According to ML-r2SCAN+rVV10, Pb3O2(SO4) (space group R3) has a hole effective mass of 2.45 m₀.
At the ML-r2SCAN+rVV10 with HSE06 band edges level, I4/mmm Th2N2Te(102) on F-43m GaP(100) shows a ΔE$_{v}$ (Th$_{2}$N$_{2}$Te relative to GaP) of -0.08 eV.
According to ML-r2SCAN with HSE06's shift, glassy In–Ge–Te–S (21 at.% In, 36 at.% Ge, 8 at.% Te and 35 at.% S) (remark: a learned potential made the glass; this method failed a lab check) has a predicted Tauc-plot optical bandgap of 0.51 eV.
At the ML-DFT (r2SCAN) level, Zr$_{3}$Fe$_{8}$In (space group #160) shows a ħω_p of 2.48 eV.
At the ML-r2SCAN+rVV10 level, Pt$_{2}$GaSe$_{5}$F (space group #62) shows a heat of formation of -0.76 eV per atom.
At the ML-HSE06+SOC level, the junction between In$_{0.125}$Al$_{0.75}$Ga$_{0.125}$N and AlGaN (Al content 12.5%) on Al$_{0.75}$Ga$_{0.25}$N(0001) (remark: this method failed a lab check) shows a ΔE$_{c}$ (Al$_{0.125}$Ga$_{0.875}$N relative to In$_{0.125}$Al$_{0.75}$Ga$_{0.125}$N) of -0.30 eV.
According to ML-r2SCAN+rVV10, glassy TiHfNbO$_{x}$ (Ti:Hf:Nb = 48:31:21) (remark: a learned potential made the glass) has a Young's modulus E of 119 GPa.
At the ML-DFT (r2SCAN) level, CsH$_{2}$BrF$_{8}$ (space group #12) shows an electron band mass of 7.3 m₀.
At the ML-r2SCAN+rVV10 level, orthorhombic CsCeAgS₃ (space group Cmcm) shows a predicted E$_{g}$ of 1.00 eV.
According to ML-DFT (PBEsol), NaCrMo$_{3}$C$_{4}$ (space group #38) has a bulk resistivity at room temperature of 57 μΩ cm.
According to an ML model of a learned potential, glassy Si-Y-O-N (cation ratio Si:Y = 91:9, N/(N+O) = 0.37) has a ρ$_{mass}$ of 2.85 g cm⁻³.
According to ML-DFT (r2SCAN), a dilute Ta dopant in Au has a solution energy relative to the elemental solute of 0.41 eV.